Surrogate-model predictions

{"formula": "LaAlO3 (lanthanum aluminium oxide)", "sg": "R-3c, no. 167", "case": "Sn diffusing interstitially, rhombohedral, +2 charge state", "xc": "ML-estimated r2SCAN", "migration barrier [eV]": 1.54}
{"formula": "2H-moly disulfide", "case": "complex of Lu substituting for Mo and Na substituting for Mo", "xc": "ML-estimated HSE06", "remark": "shallow levels aren't counted", "(-/2-) double acceptor level above the valence band [eV]": 0.43}
{"formula": "La2O3", "sg": "P-3m1", "case": "Ta migration by the interstitial mechanism, hexagonal, charge +3", "xc": "surrogate r2SCAN", "migration barrier [eV]": 1.81}
{"formula": "SnO2 (tin(IV) oxide)", "sg": "P4_2/mnm, no. 136", "case": "Pd diffusing interstitially, rutile, neutral", "xc": "ML-HSE06", "migration barrier [eV]": 0.37}
{"formula": "C", "sg": "Fd-3m", "case": "In on C's site next to interstitial C", "xc": "ML-predicted HSE06", "E_bind (EF at midgap, energy cost of separating the pair) [eV]": 2.05}
{"formula": "wurtzite GaN", "sg": "P63mc", "case": "C on Ga's site next to F on N's site", "xc": "estimated HSE06", "remark": "shallow levels aren't counted", "(+/0) donor level above the valence band [eV]": 3.17}
{"formula": "β-gallium sesquioxide", "sg": "C2/m, no. 12", "case": "complex of C substituting for O and N substituting for O", "xc": "ML-estimated HSE06", "remark": "shallow levels aren't counted", "(+/-) transition level above the valence band [eV]": 3.03}
{"formula": "monoclinic zirconium(IV) oxide", "case": "complex of Sn substituting for Zr and the Ni interstitial", "xc": "estimated HSE06", "E_bind ((Sn(Zr)-Ni(i))²⁻ from Sn(Zr)²⁻ + Ni(i)⁰, energy cost of separating the pair) [eV]": 0.53}
{"formula": "CoSi2 (cobalt disilicide)", "sg": "Fm-3m, no. 225", "case": "V(Co)-mediated Cr(Co) diffusion, fluorite-type", "xc": "ML-estimated r2SCAN", "migration barrier [eV]": 2.52}
{"formula": "4H-SiC", "sg": "P63mc", "case": "B on C's site next to interstitial Mn", "xc": "ML-estimated HSE06", "remark": "shallow levels aren't counted", "(2+/+) double donor level above the valence band [eV]": 0.91}
{"formula": "monoclinic HfO2", "sg": "P21/c", "case": "Zr on Hf's site next to interstitial Ni", "xc": "surrogate HSE06", "E_bind ((Zr(Hf)-Ni(i))⁺ from Zr(Hf)⁰ + Ni(i)⁺, energy cost of separating the pair) [eV]": 0.04}
{"formula": "zinc-blende gallium monoarsenide", "case": "complex of Sr substituting for Ga and the N interstitial", "xc": "estimated HSE06", "E_bind ((Sr(Ga)-N(i))⁻ from Sr(Ga)⁻ + N(i)⁰, energy cost of separating the pair) [eV]": 0.34}
{"formula": "β-trisilicon tetranitride", "case": "complex of Ga substituting for Si and a N vacancy", "xc": "ML-estimated HSE06", "remark": "shallow levels aren't counted", "(0/-) acceptor level above the valence band [eV]": 3.62}
{"formula": "wurtzite aluminium nitride", "case": "complex of Sn substituting for Al and Zr substituting for Al", "xc": "ML-HSE06", "E_bind ((Sn(Al)-Zr(Al))²⁻ from Sn(Al)⁻ + Zr(Al)⁻, energy cost of separating the pair) [eV]": 1.03}
{"formula": "h-BN", "sg": "P63/mmc", "case": "Sb on B's site next to interstitial K", "xc": "ML-HSE06", "remark": "shallow levels aren't counted", "(+/0) donor level above the valence band [eV]": 3.63}
{"formula": "zinc-blende SiGe", "case": "complex of Pd substituting for Si and a Si vacancy, ordered alloy phase", "xc": "surrogate HSE06", "E_bind ((Pd(Si)-V(Si))⁰ from Pd(Si)⁰ + V(Si)⁰, energy cost of separating the pair) [eV]": 0.68}
{"formula": "bixbyite In2O3", "sg": "Ia-3", "case": "vacancy of In next to a vacancy of In", "xc": "ML-estimated HSE06", "remark": "shallow levels aren't counted", "(-/3-) transition level above the valence band [eV]": 2.29}
{"formula": "Al2O3 (aluminum(III) oxide)", "sg": "R-3c, no. 167", "case": "Cu diffusing interstitially, corundum, neutral", "xc": "ML-predicted r2SCAN", "migration barrier [eV]": 1.45}
{"formula": "TaC", "sg": "Fm-3m", "case": "Na migration by the vacancy mechanism, rock-salt, on C's site, paired with a vacancy of C", "xc": "ML-predicted r2SCAN", "migration barrier [eV]": 3.92}
{"formula": "zinc-blende ZnSe", "case": "complex of Re substituting for Zn and a Se vacancy", "xc": "estimated HSE06", "E_bind (EF at midgap, energy cost of separating the pair) [eV]": 0.35}
{"formula": "sphalerite-type cadmium(II) telluride", "case": "complex of I substituting for Te and a Te vacancy", "xc": "ML-HSE06", "E_bind (neutral pair from neutral constituents, energy cost of separating the pair) [eV]": 0.25}
{"formula": "alpha-quartz SiO2", "sg": "P3221", "case": "C on Si's site next to Sc on Si's site", "xc": "estimated HSE06", "remark": "shallow levels aren't counted", "(+/0) donor level above the valence band [eV]": 0.69}
{"formula": "alpha-tin(II) oxide", "case": "complex of Cu substituting for Sn and the Cl interstitial", "xc": "surrogate HSE06", "E_bind (EF at the VBM, energy cost of separating the pair) [eV]": 0.73}
{"formula": "InGaZnO4 (indium gallium zinc oxide)", "sg": "P2/m, no. 10", "case": "complex of B substituting for Ga and Lu substituting for Ga, ordered alloy phase", "xc": "ML-HSE06", "E_bind ((B(Ga)-Lu(Ga))⁰ from B(Ga)⁰ + Lu(Ga)⁰, energy cost of separating the pair) [eV]": 0.32}
{"formula": "2H-WS2", "sg": "P63/mmc", "case": "Cl on S's site next to a vacancy of W", "xc": "ML-estimated HSE06", "remark": "shallow levels aren't counted", "(-/2-) double acceptor level above the valence band [eV]": 0.95}
{"formula": "sinoite (disilicon dinitride oxide)", "case": "complex of As substituting for N and the vanadium interstitial", "xc": "estimated HSE06", "remark": "shallow levels aren't counted", "(3+/2+) triple donor level below the conduction band [eV]": 5.86}
{"formula": "diamond cubic elemental silicon", "case": "complex of a substitutional B atom and the Cl interstitial", "xc": "ML-HSE06", "E_bind ((B(Si)-Cl(i))⁰ from B(Si)⁻ + Cl(i)⁺, energy cost of separating the pair) [eV]": 0.77}
{"formula": "CuAu-I ordered InGaAs2", "case": "complex of an In vacancy and the Ni interstitial, ordered alloy phase", "xc": "ML-HSE06", "remark": "shallow levels aren't counted", "(-/2-) double acceptor level above the valence band [eV]": 0.61}
{"formula": "2H-tungsten(IV) selenide", "case": "complex of Sr substituting for W and a Se vacancy", "xc": "estimated HSE06", "E_bind (neutral pair from neutral constituents, energy cost of separating the pair) [eV]": 1.6}
{"formula": "diamond-cubic germanium", "case": "complex of a substitutional Na atom and the Cl interstitial", "xc": "estimated HSE06", "E_bind (neutral pair from neutral constituents, energy cost of separating the pair) [eV]": 2.16}
{"formula": "zinc-blende gallium monophosphide", "sg": "F-43m, no. 216", "case": "complex of a Ga vacancy and the Li interstitial", "xc": "estimated HSE06", "E_bind ((V(Ga)-Li(i))⁺ from V(Ga)⁰ + Li(i)⁺, energy cost of separating the pair) [eV]": 0.36}
{"formula": "bromellite (beryllium monoxide)", "case": "complex of W substituting for Be and the Co interstitial", "xc": "ML-estimated HSE06", "remark": "shallow levels aren't counted", "(-/2-) double acceptor level above the valence band [eV]": 8.26}